# Values estimated by a neural network for possibly hypothetical materials (not first-principles results)

With ML-r2SCAN+rVV10 with HSE06 band edges, we obtain for hexagonal Sc5Si3(10-10)/SiO2(100) (P41212) (remark: this method failed a lab check) an electron barrier of 2.36 eV.
Calculations on rhombohedral Ti5Al2C3(0001)/perovskite CaSnO3(100), coincidence cell 3 with ML-r2SCAN+rVV10 with HSE06 band edges (remark: this method failed a lab check) yield an electron barrier of -0.12 eV.
Calculations on α-Ta(110)/orthorhombic RuP2(010) with ML-r2SCAN+rVV10 with HSE06 band edges (remark: this method failed a lab check) yield an electron barrier of -0.03 eV.
Calculations on P6/mmm SrPd5(0001) on Fm-3m CaF2(110) with ML-r2SCAN+rVV10 with HSE06 band edges (remark: this method failed a lab check) yield an electron barrier of 3.75 eV.
With ML-r2SCAN+rVV10 with HSE06 band edges, we obtain for antiperovskite Ti3InN(111)/cubic NaBr(100) (remark: this method failed a lab check) an electron barrier of 0.85 eV.
Calculations on cubic ScAl3(110)/cubic In2O3(110) with ML-r2SCAN+rVV10 with HSE06 band edges (remark: this method failed a lab check) yield an electron barrier of -0.49 eV.
Calculations on P6322 Ni3N(10-11) on P213 RuSi(110) with ML-r2SCAN+rVV10 with HSE06 band edges (remark: this method failed a lab check) yield an electron barrier of 0.46 eV.
With ML-r2SCAN+rVV10 with HSE06 band edges, we obtain for bcc K(110)/tetragonal Ba2TiSi2O8(100) (remark: this method failed a lab check) an electron barrier of 0.80 eV.
With ML-r2SCAN+rVV10 with HSE06 band edges, we obtain for β-MoTe2(001)/hexagonal CrSi2(10-10) (remark: this method failed a lab check) an electron barrier of 1.10 eV.
Calculations on Cmcm TiSi2(010) on I4/mcm AgAuF4(112) with ML-r2SCAN+rVV10 with HSE06 band edges (remark: this method failed a lab check) yield an electron barrier of 0.87 eV.
With ML-r2SCAN+rVV10 with HSE06 band edges, we obtain for α-Al(100)/tetragonal SrMoO4(001) (remark: this method failed a lab check) an electron barrier of 0.42 eV.
With ML-r2SCAN+rVV10 with HSE06 band edges, we obtain for Fm-3m ThN(100) on P63mc AlN(11-20) (remark: this method failed a lab check) an electron barrier of 2.46 eV.